Formula  Symmetry  Case  Method  Migration barrier [eV]
ZnBe₃Se₄  R3m  Vac_Zn migration, ion charge: 2, path: the easiest  ML-HSE06 on a learned potential's paths  1.07
Na₂SO₃  P2₁/c  Vac_Na migration, ion charge: 1, path: the easiest  ML-r²SCAN on a learned potential's paths  0.43
La₄Ag₃O₈  I4/mmm  Laᵢ migration, ion charge: 3, path: the easiest  ML-r²SCAN+U on a learned potential's paths  2.30
CaYSi₂  Pmmn  Caᵢ migration, path: the easiest  ML-r²SCAN on a learned potential's paths  0.34
CaIn₂P₂  P2₁/m  Vac_Ca migration, ion charge: 2, path: the easiest  ML-HSE06 on a learned potential's paths  1.27
ZnTi₂Se₄  Fd3̄m  Tiᵢ migration, path: the easiest  ML-r²SCAN+rVV10 on a learned potential's paths  0.91
Cu₂GeS₃  Imm2  Vac_Cu migration, path: the easiest  ML-r²SCAN on a learned potential's paths  0.81
LiTlS₂  I4̄2d  Vac_S migration, ion charge: -2, path: the easiest  ML-r²SCAN+rVV10 on a learned potential's paths  0.73
PtN₂  C2/c  Ptᵢ migration, ion charge: 2, path: the easiest  ML-HSE06 on a learned potential's paths  1.07
FrCr5Se8  C2/m  Se migration by the vacancy mechanism, charge: -2, path: the easiest  ML-r²SCAN+rVV10 on a learned potential's paths  1.45
PSi  P-3m1  P migration by the vacancy mechanism, path: the easiest  ML-r²SCAN+rVV10 on a learned potential's paths  1.01
MgP₂  C2/c  Mgᵢ migration, ion charge: 3, path: the easiest  ML-r²SCAN+rVV10 on a learned potential's paths  0.45
Mg₂₆O₂₅  R3̄  Vac_O migration, ion charge: 2, path: the easiest  ML-r²SCAN on a learned potential's paths  2.78
CuZrTiTe₄  Imma  Vac_Cu migration, path: the easiest  ML-r²SCAN on a learned potential's paths  0.73
Cd₅OSe₄  I4̄m2  Vac_Cd migration, ion charge: 2, path: the easiest  ML-HSE06 on a learned potential's paths  0.76
LaN  Fm3̄m  Vac_La migration, ion charge: 3, path: the easiest  ML-r²SCAN on a learned potential's paths  2.08